* a-Ge0.06As0.07S0.87: ML-r²SCAN+D3 (remark: a learned potential made the glass) formation energy per atom (ΔE_f) 0.0 eV atom⁻¹
* amorphous Ti41Sr28W16In15 oxide: ML-r²SCAN with HSE06's shift (remark: a learned potential made the glass; this method failed a lab check) estimated optical band gap E_g from the Tauc plot 4.3 eV
* Ba3NaGeTe6 (space group Cmmm), (221) surface: ML-r²SCAN+rVV10 E_surf 0.4 J/m²
* a-Si0.74Sr0.26O1.74: ML-r²SCAN+rVV10 (remark: a learned potential made the glass) gravimetric density 2.9 g/cm^3
* BaBi2SnTe6 (space group R3), at 300 K: ML-r²SCAN+rVV10 lattice thermal conductivity κ_l in the absence of isotopic disorder 0.6 W/m-K
* Ge channel with a P0.7Mg0.3O2.05 dielectric: ML-r²SCAN with hybrid band edges (remark: a learned potential made the glass; this method failed a lab check) CBO (P0.7Mg0.3O2.05 minus Ge) 4.6 eV
* hafnium titanium nitride (Hf5TiN6) (space group C2/m): ML-r2SCAN estimated E_g 0.0 eV
* Sr3N2H4 (space group R-3m): ML-HSE06 estimated E_g 2.9 eV